Machine-learning estimates, not calculations

Compound, Theory, Remark, Ideal work of separation (W_sep) [J m-2]
Fddd Sc2Te3(001) on C2/m Y2Si2O7(010), estimated r2SCAN+rVV10, -, 0.9
tetragonal LaCuOSe (100) grown on tetragonal BaTiO₃ (210), estimated r2SCAN+rVV10, -, 1.7
orthorhombic Nb₂C (100) grown on tetragonal Hf₃Ge₂ (111), estimated r2SCAN+rVV10, -, 4.1
tetragonal BaNb₇O₉ (001) grown on D022 NbGa₃ (001), estimated r2SCAN+rVV10, -, 1.3
tetragonal SnF₄ (001) grown on spinel ZnCr₂O₄ (100), estimated r2SCAN+rVV10, -, 1.6
tetragonal FePt (101) grown on tetragonal Cu₂HgGeS₄ (001), estimated r2SCAN+rVV10, this method failed a lab check: work of separation, 1.7
hexagonal Mo₂GaC (0001) grown on CsCl-type NdCd (110), estimated r2SCAN+rVV10, -, 3.3
orthorhombic BiTi₈O₇ (010) grown on orthorhombic SiSe₂ (010), estimated r2SCAN+rVV10, this method failed a lab check: work of separation, 0.5